Rough figures, taken from calculations and perturbed at random.

In this work, the electron injection barrier for a RuB2(100)/CuNbO3(021) stack (remark: this method failed a lab check: a barrier's change between two metals on one substrate) at the approximate r2SCAN+rVV10 with HSE06 band edges level is 0.28 eV.
Approximate r2SCAN with HSE06 band edges predicts the electron injection barrier for Nb3Os on Si(111) (remark: this method failed its lab check) to be 0.27 eV.
Note on a Ti/O-terminated diamond(111) Schottky junction (remark: this method failed its lab check): electron injection barrier with approximate r2SCAN with HSE06 band edges is 3.26 eV.
Approximate r2SCAN with HSE06 band edges electron injection barrier for a TiSi/3C-SiC(110) Schottky junction (remark: this method failed its lab check): about 0.29 eV.
